Output of a DFT surrogate for possibly hypothetical materials

melt-quenched amorphous Te58As24Ge18 by ML-r2SCAN+rVV10 (remark: a learned potential made the glass) → density ρ 5.3 g/cm^3
melt-quenched amorphous Te55Se40Sb5 by ML-r2SCAN+rVV10 (remark: a learned potential made the glass) → density ρ 5.3 g/cm^3
melt-quenched amorphous Se44Ge32Te15As9 by ML-r2SCAN+rVV10 (remark: a learned potential made the glass) → density ρ 4.6 g/cm^3
melt-quenched amorphous Ta2O5-BaO-Sc2O3-TiO2 (26 mol% Ta2O5, 16.4 mol% TiO2 and 11 mol% Sc2O3, balance BaO) by ML-r2SCAN+rVV10 (remark: a learned potential made the glass) → density ρ 6.1 g/cm^3
melt-quenched amorphous Ge53Se24Te23 by ML-r2SCAN+rVV10 (remark: a learned potential made the glass) → density ρ 5.2 g/cm^3
melt-quenched amorphous SnO2-Ga2O3-ZnO (30.1 mol% ZnO and 15.6 mol% Ga2O3, balance SnO2) by ML-r2SCAN+rVV10 (remark: a learned potential made the glass) → density ρ 6.1 g/cm^3
a-Ni52Ta37P11 by ML-DFT-r2SCAN (remark: a learned potential made the glass) → density ρ 12.6 g/cm^3
melt-quenched amorphous GeO2-ZrO2-ZnO-Bi2O3 (17.4 mol% ZrO2, 7.2 mol% ZnO and 2.6 mol% Bi2O3, balance GeO2) by ML-r2SCAN+rVV10 (remark: a learned potential made the glass) → density ρ 4.5 g/cm^3
melt-quenched amorphous WO3-SiO2-Ta2O5-TiO2 (27 mol% SiO2, 12.4 mol% Ta2O5 and 11.2 mol% TiO2, balance WO3) by ML-r2SCAN+rVV10 (remark: a learned potential made the glass) → density ρ 5.0 g/cm^3
melt-quenched amorphous Al2O3-SiO2-Y2O3 (40.9 mol% Al2O3 and 5.1 mol% Y2O3, balance SiO2) by ML-r2SCAN+rVV10 (remark: a learned potential made the glass) → density ρ 2.9 g/cm^3
amorphous Si76Mg18Ti6 oxide by ML-r2SCAN+rVV10 (remark: a learned potential made the glass) → density ρ 2.5 g/cm^3
melt-quenched amorphous Te46Ge27Ag27 by ML-r2SCAN+rVV10 (remark: a learned potential made the glass) → density ρ 6.5 g/cm^3
melt-quenched amorphous S83In13Hf4 by ML-r2SCAN+rVV10 (remark: a learned potential made the glass) → density ρ 3.0 g/cm^3
amorphous Ga oxynitride with 15% N by ML-r2SCAN+rVV10 (remark: a learned potential made the glass) → density ρ 5.3 g/cm^3
melt-quenched amorphous In2O3-ZnO-WO3 (35.6 mol% ZnO and 16.3 mol% WO3, balance In2O3) by ML-r2SCAN+rVV10 (remark: a learned potential made the glass) → density ρ 6.8 g/cm^3
a-Co44Fe36Zr20 by ML-DFT-r2SCAN (remark: a learned potential made the glass) → density ρ 7.9 g/cm^3